Au3Ti2Al [P4/mmm, tetragonal] by ML-DFT (r2SCAN) => stiffness coefficient c33 191 GPa